Surrogate-model predictions

With surrogate HSE06, we obtain for a nitrogen–lithium defect pair (NO–LiHf) in hafnium dioxide (HfO₂) in Pca2₁ (remark: shallow levels aren't counted) a (2−/3−) thermodynamic transition level above the valence band edge of 2.87 eV.